ML-estimated electrical resistivity of Nb2.98Hf0.02Si at 300 K: 148 μΩ cm